Surrogate-model predictions (not simulated directly):

ML-RPBE gives Na2Zn2SiS5 (011) in P2_1 an adsorption energy of O by RPBE of 1.7 eV.
ML-DFT (r2SCAN) gives Zr2Si2TeSe in Imm2 an energy of formation of -1.0 eV/atom.